Machine-learning estimates for real and hypothetical materials

formula	space group	functional	absorption of a small sphere in water (700 to 1350 nm) [μm²/μm³]
Sr2GaPt5Rh4	I4/mmm, No. 139	ML-r²SCAN	4.03